ML estimates for real and hypothetical materials

| crystal | space group | case | method | remark | result |
|---|---|---|---|---|---|
| a-Ga11Se54Si16Te19 | - | - | ML-r²SCAN with HSE06's shift | a learned potential made the glass; this method failed a lab check | estimated E_g (Tauc) 1.28 eV |
| Fd-3m PrPt2(100) on P63mc ZnO(10-10) | - | - | ML-r²SCAN+rVV10 | this method failed a lab check | work of separation (WoS) 2.37 J/m^2 |
| InAl2As3 | Cc | Sn on In's site | ML-DD-RSH-CAM | further charges may be stable | E(-/0) - E_VBM 2.14 eV |
| HoHg(110) [Pm-3m] contact on GdTaO4(001) [P2/c] | - | - | ML-r²SCAN+rVV10 with HSE06 band edges | this method failed a lab check; 4f levels left out | electron Schottky barrier 0.81 eV |